Rough figures, taken from calculations and perturbed at random

approximate HSE06 predicts that O-site F with an adjacent O vacancy carrying total charge +3 in HfO2 (polar orthorhombic) (remark: The guest and the vacancy have formal charges of one sign, so they may repel, and be kept together only by the definition) has a kinetic barrier to long-range diffusion (along [0 0 1]) of 0.62 eV.